Properties predicted by machine learning for known or invented materials:

When RbNaBr2 (R-3m) is calculated with ML-hybrid DFT (HSE06), the predicted band gap is 5.3 eV.
When Ba2Rh3Se4Bi (P-4m2) is calculated with ML-DFT (r2SCAN), the plasma frequency is 3.0 eV.
We ran ML-DD-RSH-CAM on Li_Zn in ZnZrNb2O8 (P2) (remark: further charges may be stable) and found that its transition level above valence band (0/-1) is 1.6 eV.
When the (110) surface of Rb2PdTeS (Imm2) is calculated with ML-r²SCAN+rVV10, the ionization energy is 3.3 eV.
We ran ML-hybrid DFT (HSE06) on Ba2(OH)2IBr (Cm) and found that its predicted band gap is 5.1 eV.
We ran ML-r²SCAN+rVV10 on monolayer PtSe2 on Sb(01-12) and found that its unrelaxed work of separation is 0.4 J/m².
We ran ML-HSE06 + spin-orbit coupling on the GaAs/InxAl1−xAs (x = 0.125) heterojunction, pseudomorphic on AlSb(001) (remark: this method failed a lab check) and found that its electron barrier from the first layer into the second is 0.7 eV.
When Ba5Li (Pnma) is calculated with ML-DFT (r2SCAN), the plasma frequency is 1.2 eV.
We ran an ML model of the study of a defect (r²SCAN, against HSE06's band edges) on H_i in AgCu2TaTe2S2 (Cmm2) (remark: further charges may be stable) and found that its defect's formation energy in mid-gap, under the growth that favours it is 2.0 eV.
We ran ML-r²SCAN+rVV10 on Sn0.56La0.28Al0.16O0.58N0.8 glass (remark: a learned potential made the glass) and found that its Young's modulus is 99 GPa.
When the (100) surface of Al3GeCP3 (Pm) is calculated with ML-DFT (r2SCAN), the ionization energy is 5.5 eV.
When the (331) surface of LaS (Fm-3m) is calculated with ML-r²SCAN+rVV10, the work function is 2.3 eV.